A fitted model's guesses for real and hypothetical materials (not first-principles results):

compound	space group	method	electronic polarisability [Å³ per formula unit]
Ac4Be3O9	I4/mcm	ML-r²SCAN	26.1
NaSbF4 (sodium tetrafluoroantimonate)	P213	ML-r²SCAN	6.8
C6H15BrN3NaO3	P31c	ML-HSE	20.1
MgSc2Ga2O7	P63mc	ML-HSE	15.1
Zn2Ta2O7	C2/m	ML-HSE	16.3
Ba6SeO5	C2/m	ML-HSE	34.7
FeGa2(NO4)3	C2	ML-r2SCAN+U and HSE06	20.7
SrAg2SnTe2Se2	C2	ML-r2SCAN and r2SCAN+rVV10	40.7
AgFe(ThO3)2	R-3	ML-r2SCAN+U and HSE06	17.9
Ca4EuSc2CoO10	P-1	ML-HSE	27.2
RbFeI3	Pnma	ML-r2SCAN+U+rVV10 and PBEsol+U	23.1
Ba12PO4F21	P63mc	ML-HSE	51.0
Sc3In5Ag10Sb2Se20	Cm	ML-r2SCAN and r2SCAN+rVV10	85
Sr4AsNSe	Cmcm	ML-HSE	29.3
Cs2Zn12P6N6O39	P21	ML-r²SCAN	53.5
KNaCoBr4	P21/m	ML-HSE	19.1